Calculated results with some random noise added

Crystal; Symmetry; System; Theory; Complex binding energy for Fermi energy at mid-gap (positive means attraction) [eV]
monoclinic HfO2; P2_1/c, monoclinic; Y_{Hf}-In_{Hf} pair; approximate HSE06; -0.16